A machine-learned model estimated all of the following values to approximate the stated functional; they are not calculations or measurements. Some random noise has been added.

According to estimated HSE06, the complex binding energy (positive if bound) for neutral defects for a phosphorus–titanium defect pair (P_Si–Ti_Si) in diamond cubic Si equals about 1.4 eV.
Going by estimated HSE06, the interstitial detachment energy (cost of moving the added interstitial far from the cluster, all species neutral) for Ru at an interstitial site bound to the vacancy-dopant cluster C4V in Si should be about 1.6 eV.
For S at an interstitial site attached to a dopant-vacancy complex of composition AlV in α-germanium (remark: all defects neutral), the interstitial trapping energy expected from estimated HSE06 is about 3.4 eV.
Property: E_b for neutral defects (> 0 is attractive); system: the (Ca_Si–Sc_Si) defect complex in Si; estimated HSE06 value: 2.9 eV.
The estimated HSE06 data give the neutral-interstitial binding energy for Pt at an interstitial site added to a vacancy with two C on neighbouring lattice sites in Si (silicon) as about 3.73 eV.
Based on estimated HSE06, the pair binding energy (neutral defects, energy released on pairing) for W_Ge-Li_Ge in zinc blende Si0.5Ge0.5 (#216, long-range-ordered alloy) is estimated at 0.7 eV.
Turning to Pd at an interstitial site bound to a vacant site bordered by three In in substitutional positions in germanium, the estimated HSE06 sequential binding energy (energy with which the preformed neutral cluster holds one further neutral interstitial) amounts to 1.82 eV.
The estimated HSE06 prediction for the binding energy (positive if they attract) (between neutral defects) of a H–Co defect pair (H_Si–Co_Si) in elemental silicon is 1.85 eV.
Method: estimated HSE06; property: pairing energy (positive if bound) for neutral defects; structure: Mo<sub>i</sub>–Au<sub>Ge</sub> in diamond-cubic Ge (Fd-3m); value: about 1.34 eV.
The interstitial trapping energy obtained with estimated HSE06 for the complex formed when a single W interstitial joins the vacancy-dopant cluster Al2V in Si (remark: all defects neutral) is 3.0 eV.
The estimated HSE06 data give the binding energy (positive if they attract) (between neutral defects) for Br on Ge's site next to Cd on Ge's site in zinc-blende SiGe (F-43m, an ordered alloy) as 1.2 eV.
Property: pairing energy for neutral defects (energy released on pairing); system: Sr on Si's site next to interstitial Fe in diamond cubic Si (Fd-3m); estimated HSE06 value: 2.73 eV.
